Task: estimate the ML-r²SCAN+rVV10 result for the Ru (11-20)–1L MoS2 interface.
Answer: ideal work of separation (unrelaxed) 2.33 J m⁻²

Q: What does ML-r²SCAN+rVV10 give for the Ni (111)–1L PtSe2 interface?
A: The ideal work of separation (unrelaxed) is 1.63 J m⁻².

Task: estimate the ML-r²SCAN+rVV10 result for monolayer WS2 on ZrSiSe.
Answer: ideal work of separation (unrelaxed) 0.30 J m⁻²

Task: estimate the ML-r²SCAN+rVV10 result for the Cu (111)–1L WSi2N4 interface.
Answer: ideal work of separation (unrelaxed) 0.45 J m⁻²

Q: What does ML-r²SCAN+rVV10 give for the 1T-TaSe2–1L WSi2N4 interface?
A: The ideal work of separation (unrelaxed) is 0.31 J m⁻².

Task: estimate the ML-r²SCAN+rVV10 result for the Ir (111)–1L ZrS2 interface.
Answer: ideal work of separation (unrelaxed) 1.67 J m⁻²

Task: estimate the ML-r²SCAN+rVV10 result for monolayer SnS on RuO2(110).
Answer: ideal work of separation (unrelaxed) 1.90 J m⁻²

Task: estimate the ML-r²SCAN+rVV10 result for the Cu (110)–1L SnO interface.
Answer: ideal work of separation (unrelaxed) 1.23 J m⁻²